Approximate values: calculated results with some random noise added.

Note that the approximate HSE solute segregation energy ΔE_seg referenced to a bulk-like site in Si for GaP on Si(001) with Ge incorporated on Si sites at the interface (1.69×10¹⁴ per cm²) is about 0.00 eV.
For reference, the approximate HSE (2+/1+) double donor level above the valence band for a vanadium atom occupying a Si lattice site neighboring a P atom occupying a C lattice site in 4H-silicon carbide is about 0.5 eV.
Applied to Hg0.5625Mg0.4375S/MgS0.9375Se0.0625 on Zn0.3125Cd0.6875S(001), approximate HSE06 + spin-orbit coupling gives the valence-band edge of Hg0.5625Mg0.4375S above that of MgS0.9375Se0.0625 as about 0.75 eV.
For a face-centered cubic Au(100) contact on cubic InSb(100) (remark: this method failed a lab check: a barrier's change between two metals on one substrate), the electron injection barrier expected from approximate r2SCAN+rVV10 with HSE06 band edges is 0.04 eV.
Density functional theory with approximate r2SCAN+rVV10 with HSE06 band edges puts the conduction-band edge of Mo0.25W0.75Se2 above that of ZrS2 for the Mo0.25W0.75Se2/ZrS2 vdW heterojunction at 1.24 eV.
Entry for the Σ5(210) grain boundary of Co doped interstitially with S at site 1: approximate r2SCAN (Ansatz, mesh ang: 32) grain boundary segregation energy per defect = about -1.7 eV.
Entry for Al0.5Ga0.5As on (001) GaAs with Se substitution for As at the interface (0.78×10¹⁴ per cm²): approximate r²SCAN E_seg (relative to bulk Al0.5Ga0.5As) = -0.05 eV.
Question: For Ir(001) on Ta2O5(100) (B-type pentoxide structure), what is the electron injection barrier in approximate r2SCAN+rVV10 with HSE06 band edges? Answer: about 1.9 eV.
According to approximate r2SCAN+rVV10 with HSE06 band edges, the valence-band edge of BiOI above that of SnS2 for SnS2 on BiOI (remark: this method failed a lab check: barrier for holes) equals about 0.69 eV.
